Machine-learning estimates, not calculations

{"formula": "Ag2F (01-11) (P-3m1)/CoSi (110) (P213)", "xc": "ML-estimated r2SCAN+rVV10", "W_sep [J/m^2]": 1.9}
{"formula": "SrMnO3 (111) (Pm-3m)/K2Se (111) (Fm-3m)", "xc": "ML-estimated r2SCAN+rVV10", "W_sep [J/m^2]": 0.96}
{"formula": "Ni(111) on Cu2O(111) (cuprite structure)", "xc": "ML-estimated r2SCAN+rVV10", "remark": "this method failed a lab check: a work of adhesion's change between two substrates", "W_sep [J/m^2]": 2.39}
{"formula": "Gd2BiO2 (001) (I4/mmm)/MoSe2 (0001) (P63/mmc)", "xc": "ML-estimated r2SCAN+rVV10", "remark": "this method failed a lab check: work of separation", "W_sep [J/m^2]": 1.82}
{"formula": "MoP (10-11) (P-6m2)/HfC (100) (Fm-3m)", "xc": "ML-estimated r2SCAN+rVV10", "W_sep [J/m^2]": 2.61}
{"formula": "Y5Ge3 (0001) (P63/mcm)/Al (111) (Fm-3m)", "xc": "ML-estimated r2SCAN+rVV10", "W_sep [J/m^2]": 1.96}
{"formula": "Ni3B (001) (Pnma)/CoPt (001) (P4/mmm)", "xc": "ML-estimated r2SCAN+rVV10", "W_sep [J/m^2]": 4.73}
{"formula": "NdTe (100) (Fm-3m)/MgTa2O6 (100) (P42/mnm)", "xc": "ML-estimated r2SCAN+rVV10", "remark": "this method failed a lab check: work of separation", "W_sep [J/m^2]": 1.22}
{"formula": "Fm-3m TiN(100) on I4/mmm Ca2ZnN2(001)", "xc": "ML-estimated r2SCAN+rVV10", "remark": "this method failed a lab check: work of separation", "W_sep [J/m^2]": 0.79}
{"formula": "BaSnO3 (110) (Pm-3m)/CoO (100) (Fm-3m)", "xc": "ML-estimated r2SCAN+rVV10", "W_sep [J/m^2]": 1.23}
{"formula": "Pnma Cd2GeAs4(001) on R-3m BaNiF6(10-10)", "xc": "ML-estimated r2SCAN+rVV10", "W_sep [J/m^2]": 0.87}
{"formula": "W2B (001) (I4/mcm)/YSi2 (001) (I41/amd)", "xc": "ML-estimated r2SCAN+rVV10", "W_sep [J/m^2]": 5.57}